{"formula": "amorphous Si86C14 oxynitride with 10% N", "xc": "ML-r2SCAN with HSE06's shift", "remark": "a learned potential made the glass; this method failed a lab check", "estimated Tauc optical gap [eV]": 5.99}
{"formula": "amorphous Hf51La29Sc20 oxynitride with 19% N", "xc": "ML-r2SCAN with HSE06's shift", "remark": "a learned potential made the glass; this method failed a lab check", "estimated Tauc optical gap [eV]": 3.84}
{"formula": "amorphous Ge₀.₂Sb₀.₅₁Te₀.₀₄Se₀.₂₅", "xc": "ML-r2SCAN with HSE06's shift", "remark": "a learned potential made the glass; this method failed a lab check", "estimated Tauc optical gap [eV]": 0.32}
{"formula": "amorphous Si68La26Pd6 oxynitride with 59% N", "xc": "ML-r2SCAN with HSE06's shift", "remark": "a learned potential made the glass; this method failed a lab check", "estimated Tauc optical gap [eV]": 3.91}
{"formula": "amorphous Sn₀.₅₅Hf₀.₂₇Si₀.₁₈O₂", "xc": "ML-r2SCAN with HSE06's shift", "remark": "a learned potential made the glass; this method failed a lab check", "estimated Tauc optical gap [eV]": 3.41}
{"formula": "amorphous calcium silicon oxynitride (Si/(Ca+Si) = 0.43, N/(N+O) = 0.19)", "xc": "ML-r2SCAN with HSE06's shift", "remark": "a learned potential made the glass; this method failed a lab check", "estimated Tauc optical gap [eV]": 4.97}
{"formula": "amorphous Fe54La38Ge8 oxide", "xc": "ML-r2SCAN with HSE06's shift", "remark": "a learned potential made the glass; this method failed a lab check", "estimated Tauc optical gap [eV]": 4.29}
{"formula": "amorphous La73Mg19Ni8 oxynitride with 5% N", "xc": "ML-r2SCAN with HSE06's shift", "remark": "a learned potential made the glass; this method failed a lab check", "estimated Tauc optical gap [eV]": 3.67}
{"formula": "amorphous Ge₀.₂₉Te₀.₂₈Se₀.₁₈S₀.₂₅", "xc": "ML-r2SCAN with HSE06's shift", "remark": "a learned potential made the glass; this method failed a lab check", "estimated Tauc optical gap [eV]": 1.04}
{"formula": "amorphous Si₀.₈₁W₀.₁₂P₀.₀₇O₂.₁₆", "xc": "ML-r2SCAN with HSE06's shift", "remark": "a learned potential made the glass; this method failed a lab check", "estimated Tauc optical gap [eV]": 4.95}
{"formula": "amorphous Ge₀.₁₃Sb₀.₁₅Se₀.₇₂", "xc": "ML-r2SCAN with HSE06's shift", "remark": "a learned potential made the glass; this method failed a lab check", "estimated Tauc optical gap [eV]": 1.53}
{"formula": "amorphous Sb₀.₃₂Te₀.₀₃Se₀.₁₈S₀.₄₇", "xc": "ML-r2SCAN with HSE06's shift", "remark": "a learned potential made the glass; this method failed a lab check", "estimated Tauc optical gap [eV]": 1.44}
{"formula": "amorphous Ge₀.₂₄Te₀.₃₇S₀.₃₉", "xc": "ML-r2SCAN with HSE06's shift", "remark": "a learned potential made the glass; this method failed a lab check", "estimated Tauc optical gap [eV]": 0.97}
{"formula": "amorphous In₀.₁₇Ge₀.₄₂Te₀.₂Se₀.₂₁", "xc": "ML-r2SCAN with HSE06's shift", "remark": "a learned potential made the glass; this method failed a lab check", "estimated Tauc optical gap [eV]": 0.36}
{"formula": "amorphous Al₀.₄₇Ti₀.₃₈Ta₀.₁₅O₁.₈₄", "xc": "ML-r2SCAN with HSE06's shift", "remark": "a learned potential made the glass; this method failed a lab check", "estimated Tauc optical gap [eV]": 4.27}
{"formula": "amorphous silicon strontium boron oxynitride (Sr/(Si+Sr+B) = 0.3, B/(Si+Sr+B) = 0.07, N/(N+O) = 0.47)", "xc": "ML-r2SCAN with HSE06's shift", "remark": "a learned potential made the glass; this method failed a lab check", "estimated Tauc optical gap [eV]": 4.83}
{"formula": "amorphous W₀.₃₃Ag₀.₀₉Sb₀.₅₈", "xc": "ML-r2SCAN with HSE06's shift", "remark": "a learned potential made the glass; this method failed a lab check", "estimated Tauc optical gap [eV]": 1.35}
{"formula": "amorphous Al₀.₇₅Lu₀.₂₅O₁.₅", "xc": "ML-r2SCAN with HSE06's shift", "remark": "a learned potential made the glass; this method failed a lab check", "estimated Tauc optical gap [eV]": 5.61}
{"formula": "amorphous lanthanum silicon oxynitride (Si/(La+Si) = 0.31, N/(N+O) = 0.25)", "xc": "ML-r2SCAN with HSE06's shift", "remark": "a learned potential made the glass; this method failed a lab check", "estimated Tauc optical gap [eV]": 3.80}
{"formula": "amorphous silicon aluminum oxynitride (Al/(Si+Al) = 0.16, N/(N+O) = 0.22)", "xc": "ML-r2SCAN with HSE06's shift", "remark": "a learned potential made the glass; this method failed a lab check", "estimated Tauc optical gap [eV]": 5.86}
{"formula": "amorphous Pb₀.₄₇B₀.₃₃Al₀.₂O₁.₂₇", "xc": "ML-r2SCAN with HSE06's shift", "remark": "a learned potential made the glass; this method failed a lab check", "estimated Tauc optical gap [eV]": 3.52}
{"formula": "amorphous Zn₀.₁₁Ge₀.₁₇Si₀.₁₂Te₀.₆", "xc": "ML-r2SCAN with HSE06's shift", "remark": "a learned potential made the glass; this method failed a lab check", "estimated Tauc optical gap [eV]": 0.78}
{"formula": "amorphous silicon boron yttrium zirconium oxynitride (B/(Si+B+Y+Zr) = 0.3, Y/(Si+B+Y+Zr) = 0.14, Zr/(Si+B+Y+Zr) = 0.04, N/(N+O) = 0.22)", "xc": "ML-r2SCAN with HSE06's shift", "remark": "a learned potential made the glass; this method failed a lab check", "estimated Tauc optical gap [eV]": 4.95}
{"formula": "non-crystalline Ga-Na-Ba-O (cation ratio Ga:Na:Ba = 59:24:17)", "xc": "ML-r2SCAN with HSE06's shift", "remark": "a learned potential made the glass; this method failed a lab check", "estimated Tauc optical gap [eV]": 3.70}
{"formula": "amorphous Nb₀.₆₃Ti₀.₂₁Ta₀.₁₆O₂.₄", "xc": "ML-r2SCAN with HSE06's shift", "remark": "a learned potential made the glass; this method failed a lab check", "estimated Tauc optical gap [eV]": 4.15}
{"formula": "amorphous Ge₀.₅₁Y₀.₄₉O₁.₇₅", "xc": "ML-r2SCAN with HSE06's shift", "remark": "a learned potential made the glass; this method failed a lab check", "estimated Tauc optical gap [eV]": 4.90}
{"formula": "amorphous silicon boron oxynitride (B/(Si+B) = 0.26, N/(N+O) = 0.48)", "xc": "ML-r2SCAN with HSE06's shift", "remark": "a learned potential made the glass; this method failed a lab check", "estimated Tauc optical gap [eV]": 5.09}
{"formula": "amorphous Ta₀.₆₆Nb₀.₂₃Zn₀.₁₁O₂.₃₄", "xc": "ML-r2SCAN with HSE06's shift", "remark": "a learned potential made the glass; this method failed a lab check", "estimated Tauc optical gap [eV]": 4.43}
{"formula": "amorphous Hf₀.₅₃Si₀.₃₉Lu₀.₀₈O₁.₉₆", "xc": "ML-r2SCAN with HSE06's shift", "remark": "a learned potential made the glass; this method failed a lab check", "estimated Tauc optical gap [eV]": 5.87}
{"formula": "amorphous B76Ti24 oxide", "xc": "ML-r2SCAN with HSE06's shift", "remark": "a learned potential made the glass; this method failed a lab check", "estimated Tauc optical gap [eV]": 4.70}
{"formula": "amorphous Sb₀.₁₂Te₀.₄₂Se₀.₄₆", "xc": "ML-r2SCAN with HSE06's shift", "remark": "a learned potential made the glass; this method failed a lab check", "estimated Tauc optical gap [eV]": 0.74}
{"formula": "amorphous Nb78Zr13Mg9 oxynitride with 33% N", "xc": "ML-r2SCAN with HSE06's shift", "remark": "a learned potential made the glass; this method failed a lab check", "estimated Tauc optical gap [eV]": 3.15}